This document contains no calculations or measurements, only machine-learned estimates of what each named method would give. Some random noise has been added.

Turning to the Rh(001)/CaF2(111) (fluorite structure) interface after the addition of an amount of N equivalent to 0.40 ML (remark: not checked against measurements), the estimated r2SCAN relaxed work of separation (impurity left on the energetically preferred surface) amounts to about 0.2 J/m².
The estimated r2SCAN+rVV10 result for the relaxed film-substrate work of separation of the Zn(0001)/Al-ended Ti2AlC(0001) (211 MAX structure) junction incorporating 12.4 atoms of Mn per square nanometre (remark: this method has passed no lab check, and failed one on pairs that react) is 3.6 J/m².
[estimated r2SCAN+rVV10] The work of separation after relaxation for the In(101)-on-HfC(001) (rock salt structure) interface carrying Cl at a dose of 8.5e14 cm^-2 (remark: this method has passed no lab check, and failed one on pairs that react) is about 0.9 J/m².
Note on Ba(110)/bixbyite-type Sc2O3(110) with an amount of O equivalent to 1.12 ML between film and substrate (remark: not checked against measurements): impurity-modified work of separation with estimated r2SCAN is 0.8 J/m².
The relaxed adhesion energy (work per area to split the interface, minimized over which surface keeps the impurity) obtained with estimated r2SCAN for the Os(0001)/W-ended WC(0001) (tungsten carbide structure) interface after the addition of an amount of H equivalent to 1/2 ML (remark: not checked against measurements) is about 3.9 J/m2.
The relaxed work of adhesion that estimated r2SCAN assigns to Al(001) on TiO2(110) (rutile structure) with N at 1.08 monolayer coverage where the two meet (remark: not checked against measurements) is 1.7 J/m2.
For the work of adhesion (energy per area to part the interface into relaxed surfaces, leaving the impurity where the energy is lower) of the Ru(0001)/B-type pentoxide-type Ta2O5(100) junction incorporating a sheet density of 6.2e14 F atoms per cm² (remark: this method failed a lab check: a work of adhesion's change between two substrates), estimated r2SCAN+rVV10 yields 1.4 J/m².
We report the estimated r2SCAN impurity-modified work of separation for TiN(001) on Ti-ended 312 MAX-type Ti3AlC2(0001) with Al at 11.3 atoms per nm² where the two meet (remark: not checked against measurements) as about 1.60 J/m2.
At the estimated r2SCAN+rVV10 level, the work of adhesion (energy per area to part the interface into relaxed surfaces, leaving the impurity where the energy is lower) for WC-ended ζ-Fe2N-type W2C(110) coated with RuAl(110), with 0.17 ML of N at the boundary (remark: this method has passed no lab check, and failed one on pairs that react) is about 4.14 J/m2.
For Au(001) in contact with ReB2(10-10) (rhenium diboride structure) across an interface containing N at an areal density of 7.7 nm^-2 (remark: not checked against measurements), the work of separation (relaxed separated slabs minus the joined interface, per unit area, with the impurity on its preferred side) expected from estimated r2SCAN is 1.1 J/m2.
The work of separation for a film of Pd(001) on PtCoO2(01-12) (delafossite structure) with Zr at 5.8 atoms per nm² at the interface (remark: not checked against measurements), according to estimated r2SCAN, is about 3.1 J/m2.
Property: relaxed film-substrate work of separation; system: the Os(0001)/PtCoO2(01-12) (delafossite structure) interface after the addition of 7.2 atoms/nm² of F (remark: this method has passed no lab check, and failed one on pairs that react); estimated r2SCAN+rVV10 value: 1.5 J/m2.
The entry for CuPd(110) deposited over 4.1 atoms/nm² of B on In2O3(110) (bixbyite structure) (remark: not checked against measurements) records the estimated r2SCAN relaxed work of separation (cost per unit area of detaching the film, with the impurity on the more favourable face) as 2.1 J/m2.
Estimated work of separation (relaxed separated slabs minus the joined interface, per unit area, with the impurity on its preferred side) for V2C(110) (ζ-Fe2N structure) coated with TiN(001), with H at a dose of 1.1e15 cm^-2 at the boundary (remark: this method has passed no lab check, and failed one on pairs that react) (estimated r2SCAN+rVV10): 1.8 J/m2.
For the In(101)/ScPO4(100) (zircon structure) junction incorporating H at a coverage of 0.23 ML (remark: not checked against measurements), the relaxed film-substrate work of separation at the estimated r2SCAN level of theory is 0.3 J/m².
Estimated r2SCAN+rVV10 work of separation (relaxed separated slabs minus the joined interface, per unit area, with the impurity on its preferred side) for Al(111) on HfSi2(101) (C49 structure) with P at a coverage of 0.85 ML where the two meet (remark: this method has passed no lab check, and failed one on pairs that react): about 1.3 J/m².
